Predictions of a model fitted to DFT:

(101̄1)-oriented Nb₃Se₄ surface (R3̄)
functional: ML-RPBE
OH adsorption energy (RPBE): -0.7 eV

(130)-oriented ThHf₄Zr₆ surface (Cmcm)
functional: ML-RPBE
adsorption energy of atomic hydrogen at the GGA-RPBE level: -0.9 eV

(111)-oriented RbHgAuS₂ surface (P2/c)
functional: ML-RPBE
adsorption energy of atomic hydrogen at the GGA-RPBE level: 0.6 eV

(112̄0)-oriented Ca₂Mg₇AlTe₉ surface (R3m)
functional: an ML model of the study of adsorption in HSE06 (starting from r²SCAN's structures)
hybrid-DFT (HSE06) adsorption energy for *N: -0.7 eV